NaBa2BiO (P4/mmm) by ML-GW (G0W0@HSE06) => estimated band gap 0.77 eV
NaLiSnS2 (C2/m) by ML-hybrid DFT (HSE06) => estimated band gap 2.10 eV
ErScN2 (P63/mmc) by ML-hybrid DFT (HSE06) (remark: 4f levels left out) => estimated band gap 1.10 eV
EuPd2O4 (P-1) by ML-hybrid DFT (HSE06) => estimated band gap 0.10 eV
NaAg2F6 (P321) by ML-hybrid DFT (HSE06) => estimated band gap 0.84 eV
Cd3GeSe2H6 (P-3m1) by ML-hybrid DFT (HSE06) => estimated band gap 1.62 eV
Dy3Lu2Se7 (C2/m) by ML-hybrid DFT (HSE06) (remark: 4f levels left out) => estimated band gap 0.00 eV
AuTi4Zr2S4 (P2/m) by ML-hybrid DFT (HSE06) => estimated band gap 0.00 eV
NaMgBr3 (R-3) by ML-hybrid DFT (HSE06) => estimated band gap 5.50 eV
Ba6SbS4 (Cmcm) by ML-hybrid DFT (HSE06) => estimated band gap 0.00 eV
BaTl2P2 (P63/mmc) by ML-hybrid DFT (HSE06) => estimated band gap 0.14 eV
MgV2U2O10 (P-1) by ML-hybrid DFT (HSE06) => estimated band gap 2.49 eV
Mg4Te3Se (P-4m2) by ML-hybrid DFT (HSE06) => estimated band gap 3.09 eV
Ge4O5 (I4/m) by ML-hybrid DFT (HSE06) => estimated band gap 2.74 eV
Ag2CeUO6 (Fm-3m) by ML-hybrid DFT (HSE06) => estimated band gap 3.03 eV
K3NdCl6 (R3) by ML-DD-r2SCANH (remark: 4f levels left out) => estimated band gap 9.06 eV
Cs2AlHF4 (Pnma) by ML-hybrid DFT (HSE06) => estimated band gap 6.97 eV
Bi16TiSn15O56 (P-1) by ML-hybrid DFT (HSE06) => estimated band gap 3.74 eV
K2NaYAs6 (P21/c) by ML-hybrid DFT (HSE06) => estimated band gap 1.45 eV
Ag3CeBr8 (C222) by ML-hybrid DFT (HSE06) => estimated band gap 0.00 eV
MgTi8Sn7F48 (Fm-3m) by ML-PBE0 => estimated band gap 4.71 eV
Sr24Mo8O47S (P1) by ML-HSEsol => estimated band gap 2.95 eV
AgGa4AlTe8 (P-42m) by ML-hybrid DFT (HSE06) => estimated band gap 0.93 eV
MgGaAlSnAs4 (I-4) by ML-hybrid DFT (HSE06) => estimated band gap 1.51 eV